Learned estimates of DFT results for known or invented materials

| compound | space group | functional | result |
|---|---|---|---|
| Na$_{6}$HfMgSnO$_{8}$ | #2 | ML-r2SCAN shifted to the HSE06 gap | birefringence at 589 nm 0.04 |
| La$_{7}$Lu$_{2}$ScO$_{15}$ | #2 | ML-r²SCAN | distance to the next valence band 0.00 eV |